Properties predicted by machine learning (not calculations)

Formula	Symmetry	System	Theory	Result
zirconium nickel arsenide ZrNi₄As₂	P4₂/mnm	(110) face	an ML model of the study of adsorption in HSE06 (starting from r²SCAN's structures)	S adsorption energy (HSE06) -2.4 eV
lanthanum rhodium boride LaRh₄B	P6/mmm	(21-31) face	ML-RPBE	adsorption energy of CO calculated with the RPBE functional -2.2 eV
terbium nickel platinum oxide Tb₂NiPtO₆	P2₁/c	(11-3) face	ML-RPBE	RPBE-calculated oxygen adsorption energy ΔE_O* 1.5 eV
PdSbGe	P2₁3	(100) face	ML-RPBE	RPBE-calculated hydrogen adsorption energy ΔE_H* 0.2 eV
zinc scandium molybdenum nitride ZnSc₂Mo₃N₆	P3m1	(01-14) face	an ML model of the study of adsorption in HSE06+D4 (starting from r²SCAN's structures)	ΔE_ads(CO) at the HSE06-D4 level -2.3 eV
intermetallic Y₂Pd₄Zn₃	Cmce	(130) face	ML-BEEF-vdW, on RPBE's structures	energy of adsorption Ead of oxygen at the BEEF-vdW level -1.7 eV
FePdNi3	Cmcm	(151) surface	ML-r²SCAN	r²SCAN adsorption energy of CH₃ 0.4 eV
Li3CuNb4O12	P-1	(010) surface	an ML model of the study of adsorption in HSE06 (starting from r²SCAN's structures)	CO adsorption energy (HSE06) -0.9 eV